* PdCoO2 on O-terminated diamond(110): ML-r2SCAN with HSE06 band edges (remark: this method failed a lab check) ΦBn 3.41 eV
* C4H5ON2Br (P-1): ML-r²SCAN electronic dielectric permittivity εel (r2SCAN meta-GGA) 2.99